Surrogate-model predictions

Calculations on the As_N-Sn_Al pair in 2H-AlN with ML-HSE06 yield a charge-neutral pair binding energy of 0.58 eV.
Calculations on one Hf atom in place of a host In atom paired with the As-on-O substitution at nearest-neighbour distance in bixbyite In2O3 with ML-estimated HSE06 yield a fixed-charge binding energy for As_O(+3) + Hf_In(+1) → As_O–Hf_In(+4) of -1.07 eV.
With ML-predicted HSE06, we obtain for the complex formed by a vanadium interstitial defect and substitutional Ga on the Al site in sapphire (Al2O3) a binding energy E_b (Ga_Al^{0} + vanadium_i^{2+} → (Ga_Al-vanadium_i)^{2+}, energy released on pairing) of 0.13 eV.
Calculations on an extra, interstitial Cr atom beside P in place of one Si atom in silicon with surrogate HSE06 yield a binding energy (positive if they attract) (P_Si(+1) + Cr_i(0) + e⁻ → P_Si–Cr_i(0)) of 0.16 eV.
Calculations on one Al atom in place of a host Ga atom in the first coordination shell of one Cl atom in place of a host As atom in zinc-blende GaAs (F-43m) with ML-estimated HSE06 yield a binding energy (positive if they attract) (Al_Ga(0) + Cl_As(0) → Al_Ga–Cl_As(0)) of 0.36 eV.
With ML-predicted HSE06, we obtain for a nearest-neighbor pair of yttrium replacing a molybdenum atom and a Ge_Mo substitution in 2H-MoS2 a binding energy with pair and constituents neutral of 0.39 eV.
Calculations on Ge on Ca's site next to In on Ca's site in CaF2 (Fm-3m) with ML-predicted HSE06 yield a binding energy of the complex formed via Ge_Ca(-2) + In_Ca(-1) → Ge_Ca–In_Ca(-3) of 0.33 eV.
Calculations on a Cu_i interstitial paired with interstitial F in monoclinic HfO2 with estimated HSE06 yield a binding energy of the neutral pair of 4.36 eV.
Calculations on a H atom at an interstitial site beside Y replacing a Zn atom in zincite (ZnO) with surrogate HSE06 yield a binding energy (positive if they attract) (Y_Zn(+1) + H_i(+1) → Y_Zn–H_i(+2)) of -0.4 eV.
Calculations on a vacancy on the Zr site beside Ge replacing a Zr atom in HfZrO4 (Pc) (an ordered alloy) with ML-predicted HSE06 yield a binding energy (positive if they attract) (Ge_Zr(0) + v_Zr(-4) → Ge_Zr–v_Zr(-4)) of 0.69 eV.
With surrogate HSE06, we obtain for the Ag_Cd-Li_i complex in zinc-blende CdTe (F-43m) a complex binding energy, Ag_Cd(-1) + Li_i(+1) → Ag_Cd–Li_i(0) of 0.46 eV.
Calculations on a nearest-neighbor pair of Si replacing a Ge atom and La replacing a Ge atom in quartz-type GeO2 with ML-HSE06 yield a binding energy (positive if they attract) (La_Ge(-1) + Si_Ge(0) → La_Ge–Si_Ge(-1)) of 0.25 eV.
Calculations on Li at an interstitial site in the first coordination shell of a single Re atom replacing Ga in beta-Ga2O3 (C2/m) with ML-estimated HSE06 yield a complex binding energy, Re_Ga(+3) + Li_i(+1) → Re_Ga–Li_i(+4) of -1.1 eV.
With estimated HSE06, we obtain for substitutional Ag on the Si site and a single O vacancy on neighbouring sites in alpha-quartz SiO2 (P3221) a binding energy with pair and constituents neutral of 5.7 eV.
With ML-HSE06, we obtain for Br on N's site next to Y on B's site in cubic BN a binding energy for all-neutral constituents of 0.9 eV.
With ML-estimated HSE06, we obtain for Zn on the Be sublattice adjacent to the Cl_O substitutional defect in wurtzite BeO a defect-pair binding energy for Cl_O(-1) + Zn_Be(0) → Cl_O–Zn_Be(-1) of 2.72 eV.
Calculations on a complex of Sn substituting for Si and a vacancy on the N site in beta-Si3N4 with surrogate HSE06 yield a charge-conserving binding energy for Sn_Si(0) + v_N(+1) → Sn_Si–v_N(+1) of 1.68 eV.
With ML-estimated HSE06, we obtain for Y at a site normally held by Zr paired with W occupying one Zr site at nearest-neighbour distance in m-ZrO2 a binding energy (positive if they attract) (W_Zr(+2) + Y_Zr(-1) → W_Zr–Y_Zr(+1)) of 0.58 eV.
With ML-estimated HSE06, we obtain for interstitial Na next to an O interstitial in 2H-WSe2 an association energy for Na_i(+1) + O_i(0) → Na_i–O_i(+1) of 0.29 eV.
With ML-predicted HSE06, we obtain for the 1NN complex of interstitial H with Cl at an interstitial site in wurtzite GaN (P63mc) a neutral-state association energy of 2.08 eV.
Calculations on the first-neighbour pair formed by substitutional N on the Sb site and Se substituting for Sb in zinc-blende GaSb (F-43m) with ML-estimated HSE06 yield a neutral binding energy of 0.03 eV.
Calculations on a nearest-neighbor pair of Se substituting for O and Cd replacing a Zr atom in zircon, ZrSiO4 with surrogate HSE06 yield a complex binding energy for total charge +1 of 2.31 eV.
Calculations on a C atom at an interstitial site beside a Sb atom occupying a Ge site in germanium with ML-estimated HSE06 yield a pair binding energy (Sb_Ge(+1) + C_i(-1) + e⁻ → Sb_Ge–C_i(-1)) of 0.55 eV.
With ML-estimated HSE06, we obtain for an arsenic atom occupying a carbon site paired with sodium replacing a carbon atom in diamond a binding energy for E_F pinned at the conduction band's bottom of 3.41 eV.